Estimates for ideal, clean interfaces

crystal  method  remark  work of separation [J m⁻²]
W2C(111) [Pbcn]/RhSi(110) [P2_13] stack  surrogate r²SCAN+rVV10  -  3.8
ScGe(001) [Cmcm]/Cr2O3(01-12) [R-3c] stack  surrogate r²SCAN+rVV10  this method failed a lab check: work of separation  2.4
Cmc21 Gd3GaO6(110) on R-3c LaAlO3(01-12)  surrogate r²SCAN+rVV10  -  1.8
LiTl(110) [Pm-3m]/MgCN2(01-12) [R-3m] stack  surrogate r²SCAN+rVV10  this method failed a lab check: work of separation  0.5